SrPtV [I41md] / ML-r2SCAN meta-GGA / states at the Fermi level 0.621 per eV per atom
Al₆MgBa₂Ge₆ [P6₃/mmc, no. 194] / ML-r2SCAN meta-GGA / states at the Fermi level 0.102 per eV per atom
CoFeSb [F4̄3m, no. 216] / ML-r2SCAN meta-GGA / states at the Fermi level 0.398 per eV per atom
Au₃Pd₇La₂ [Fmmm, no. 69] / ML-r2SCAN meta-GGA / states at the Fermi level 0.394 per eV per atom
Nb₃Na₂S₆ [Cmc2₁, no. 36] / ML-r2SCAN meta-GGA / states at the Fermi level 0.336 per eV per atom
ErTiLa₂Si₂ [P4̄m2, no. 115] / ML-r2SCAN meta-GGA / states at the Fermi level 0.567 per eV per atom
Sn₄Y₈CN₃ [P3̄m1, no. 164] / ML-r2SCAN meta-GGA / states at the Fermi level 0.305 per eV per atom
Cr4RhIr3 [Pmma] / ML-r2SCAN meta-GGA / states at the Fermi level 0.95 per eV per atom
PdTm₂Si₃ [P6/mmm, no. 191] / ML-r2SCAN meta-GGA / states at the Fermi level 0.341 per eV per atom
IrNiTe₃ [R3̄m, no. 166] / ML-r2SCAN+rVV10 / states at the Fermi level 0.513 per eV per atom
Y3Cr8Ni4W [P-62c] / ML-r2SCAN meta-GGA / states at the Fermi level 0.664 per eV per atom
Co₁₃Gd₃B₂ [Pm3̄m, no. 221] / ML-r2SCAN meta-GGA / states at the Fermi level 0.78 per eV per atom
AgIrV₆ [Pm3̄, no. 200] / ML-r2SCAN meta-GGA / states at the Fermi level 0.89 per eV per atom
Cr6RhIr5 [Immm] / ML-r2SCAN meta-GGA / states at the Fermi level 1.11 per eV per atom
RhIr₃Ca₂Si₄ [P4̄m2, no. 115] / ML-r2SCAN meta-GGA / states at the Fermi level 0.411 per eV per atom
Mn₁₂TiTa₄Yb₂P₈ [Cm, no. 8] / ML-r2SCAN meta-GGA / states at the Fermi level 0.532 per eV per atom